1. Ba2MnF11 [I4/mcm]: ML-DFT-r2SCAN hole mass 6.0 m_e
2. amorphous Al73Lu16Si11 oxide: ML-r²SCAN+rVV10 (remark: a learned potential made the glass) formation energy -3.28 eV/atom
3. β-Al0.25In0.5Ga1.25O3–β-Ga0.75Al1.25O3 heterointerface, coherently strained to (−201)-oriented β-Al0.25Ga1.75O3: an ML model of a dielectric-dependent hybrid + spin-orbit coupling (remark: this method failed a lab check) hole barrier from the first layer into the second 0.67 eV
4. In2ZnSiS6 [P1]: ML-DFT-HSE06 electronic permittivity 5.31